# Output of a DFT surrogate for real and hypothetical materials (not simulated directly)

With ML-r2SCAN, we obtain for a crystalline NiPt/ZrO₂ stack (remark: a learned potential made the glass) an ideal work of separation with unrelaxed surfaces of 1.45 J m⁻².
Calculations on Te₇H₂₂C₇N₈O₁₂ in P-1 with ML-r2SCAN+rVV10 yield a hole effective mass m_h* of 2.75 m0.
With ML-r2SCAN+rVV10, we obtain for Ir(100)/1L ZrNCl a work of separation without relaxation of 0.42 J m⁻².
Calculations on a (331) slab of HfTcSi in F-43m with ML-r2SCAN yield a surface energy σ of 1.75 J m⁻².
With ML-r2SCAN, we obtain for an amorphous SiO₂/HfO₂ stack with an oxide layer whose cations are 50% aluminum and 50% holmium (remark: a learned potential made the glass; this method failed a lab check; the HfO2 is largely crystalline) a V_t shift of -0.152 V.
With ML-HSE06, we obtain for (C₆H₁₀N₂)Cl₂ in P-1 an estimated band gap E_g of 4.79 eV.
Calculations on Cd2P2Se6 in C2/m with ML-r2SCAN and r2SCAN+rVV10 yield a static dielectric constant κ of 11.9.
With an ML model of a learned potential, we obtain for amorphous Sb49Al43Sc8 oxynitride with 24% N a mass density (ρ) of 4.43 g cm⁻³.